Learned estimates of DFT results for possibly hypothetical materials (not calculations).

When PtTi$_{2}$Te$_{6}$ (P$\bar{1}$) is calculated with ML-r2SCAN meta-GGA, the plasma frequency is 1.6 eV.
We ran ML-r2SCAN meta-GGA on Th3Fe2Ga7 (Cmmm) and found that its estimated band gap is 0.0 eV.
We ran ML-r2SCAN+rVV10 with HSE06 band edges on the cubic TiC (100)/cubic ZnS (100) interface (remark: this method failed a lab check) and found that its electron barrier is 2.2 eV.
When a β-Ga$_{2}$O$_{3}$/β-AlGaO$_{3}$ heterostructure on a ($\bar{2}$01) β-In$_{0.25}$Ga$_{1.75}$O$_{3}$ substrate is calculated with an ML model of a dielectric-dependent hybrid + spin-orbit coupling (remark: this method failed a lab check), the hole barrier from the first layer into the second is 0.2 eV.